Estimates, from a fitted model

# ML-estimated formation enthalpy [eV per atom]; ML-estimated α_L [ppm/K]; ML-estimated characteristic Debye temperature [K]; ML-estimated volume per atom V₀ [Å^3]
Ta5Ti2 = -0.02, 7.5, 221, 17.98
H5Mo = 0.18, 22, 423, 7.13
Ba7CeP4O19 = -3.28, 10, 345, 16.33
Al0.1In1.9S3 = -0.78, 12, 250, 23.1
BrCoO = -0.91, 17, 220, 17.68
Er3SiBr3O5 = -3.24, 14, 277, 17.52
Pd7Y3 = -0.86, 13, 278, 18.00
Al2H8Ni = -0.02, 14, 531, 9.12